Estimated by a model fitted to DFT

Formula, Functional, Remark, Separation work [J m⁻²]
Fm-3m NiSi2(110) on I41/amd ScVO4(101), estimated r2SCAN+rVV10, this method failed a lab check: work of separation, 0.6
I4/mcm pentamolybdenum trisilicide (101)/P6_3/mmc erbium (0001), estimated r2SCAN+rVV10, -, 3.5
Pa-3 PdAs2(110) on I4/mcm Ta2B(001), estimated r2SCAN+rVV10, -, 3.4
Fm-3m rhodium (111)/P2_1/m vanadium pentoxide (001), estimated r2SCAN+rVV10, this method failed a lab check: work of separation, 1.1
R-3m Ti5Al2C3(0001) on R-3 Ba2BiSbO6(0001), estimated r2SCAN+rVV10, this method failed a lab check: work of separation, 4.2
R-3c indium fluoride (0001)/P4_2/nmc zirconia (100), estimated r2SCAN+rVV10, -, 1.3
R-3m gallium germanium telluride (0001)/F-43m SiGe (110), estimated r2SCAN+rVV10, -, 0.3
Pm-3m CoGa (111)/P6_3/mmc indium monoselenide (0001), estimated r2SCAN+rVV10, this method failed a lab check: work of separation, 1.5
P-6m2 MoC(10-10) on P42/nmc ZrO2(100), estimated r2SCAN+rVV10, this method failed a lab check: work of separation, 1.4
Pmn2_1 tantalum iridium telluride (001)/Pmn2_1 Cu2MgSiS4 (010), estimated r2SCAN+rVV10, this method failed a lab check: work of separation, 0.4
Fm-3m niobium nitride (100)/Pm-3m Ti3InN (100), estimated r2SCAN+rVV10, -, 2.9
Cmc21 Rb2Se3(110) on I4/mmm Ca4As2O(101), estimated r2SCAN+rVV10, -, 0.8